Calculated results with some random noise added

compound & symmetry & system & theory & remark & result \\
\hline
baddeleyite-type HfO$_{2}$ & - & S–Al defect pair ($\mathrm{S_{O}}$–$\mathrm{Al_{Hf}}$) & approximate HSE06 & the host may rearrange around Al_Hf–S_O(+5); Al_Hf–S_O(+5) may not be converged; the host may rearrange around S_O(+6); S_O(+6) may not be converged; a level of Al_Hf–S_O may be missing & complex binding energy (isolated defects minus complex) for $\mathrm{Al_{Hf}}$′ + $\mathrm{S_{O}}^{••••••}$ -> ($\mathrm{Al_{Hf}}$–$\mathrm{S_{O}}$)$^{•••••}$ 3.48 eV \\
diamond cubic Si & Fd-3m & In on Si's site next to interstitial O & approximate HSE06 & - & complex binding energy (isolated defects minus complex) for $\mathrm{In_{Si}}^{×}$ + $\mathrm{O_{i}}^{×}$ -> ($\mathrm{In_{Si}}$–$\mathrm{O_{i}}$)$^{×}$ 0.14 eV \\